Crystal & Symmetry & Method & Predicted E_g [eV] \\
\hline
CaCo3Pd4O12 & P2_12_12, #18 & ML-DFT-HSE06 & 0.88 \\
CuSbO3F & P-1, #2 & ML-DFT-HSE06 & 3.16 \\
Cs3Pd2O4 & C2221 & ML-DFT-HSE06 & 1.54 \\
Hf12H13CsSe9 & P1, #1 & ML-DFT-HSE06 & 0.03 \\
NaGe2S3 & Pnma, #62 & ML-DFT-HSE06 & 1.92 \\
CaAs2O6 & P-31m, #162 & ML-evGW0 & 7.05 \\
Li2CdSnS4 & I-42m, #121 & ML-DFT-HSE06 & 3.06 \\
Sr2YBiSe5 & C2/m, #12 & ML-DFT-HSE06 & 2.29 \\
YbEu7ScCu7AsP7 & C2/m, #12 & ML-DFT-HSE06 & 0.00 \\
B2Sn2O7 & Fd-3m, #227 & ML-DFT-HSE06 & 3.86 \\
TlRuOBr4 & C2/m, #12 & ML-DFT-HSE06 & 0.07 \\
Ba3Bi2O8 & R-3m & ML-DFT-HSE06 & 2.97 \\